Q: What does ML-r2SCAN+rVV10 give for amorphous Ta52Bi36Nb12 oxide (remark: a learned potential made the glass)?
A: The elastic modulus (E) is 71 GPa.

Task: estimate the ML-r2SCAN with HSE06's shift result for a-Zr0.55Ti0.32Te0.13O2 (remark: a learned potential made the glass; this method failed a lab check).
Answer: estimated optical gap E_opt from Tauc extrapolation 4.1 eV

Task: estimate the ML-HSE06 result for Zr6RuSe2 (P-62m, #189).
Answer: estimated bandgap energy 0.0 eV

Q: What does ML-HSE06+SOC give for the GaSb/In0.1875Al0.75Ga0.0625As0.8125Sb0.1875 heterojunction, pseudomorphic on InAs(001) (remark: this method failed a lab check)?
A: The barrier height for electrons going from GaSb to In0.1875Al0.75Ga0.0625As0.8125Sb0.1875 is 0.0 eV.

Task: estimate the ML-r2SCAN+rVV10 result for Cu2MgSiTe4 (I-4).
Answer: hole eff. mass 0.5 m_0

Task: estimate the ML-HSE06+SOC result for the In0.375Ga0.625As0.8125Sb0.1875/In0.3125Ga0.6875As0.9375P0.0625 heterojunction, pseudomorphic on GaAs(001) (remark: this method failed a lab check).
Answer: barrier height for holes going from In0.375Ga0.625As0.8125Sb0.1875 to In0.3125Ga0.6875As0.9375P0.0625 0.4 eV

Task: estimate the ML-r2SCAN result for amorphous Si68La32 oxide (remark: a learned potential made the glass).
Answer: formation energy per atom (ΔE_f) -3.2 eV/atom

Q: What does ML-r2SCAN give for Sm4Ge12Ir3Ru (I4mm, #107)?
A: The intrinsic resistivity at 300 K is 50 μΩ-cm.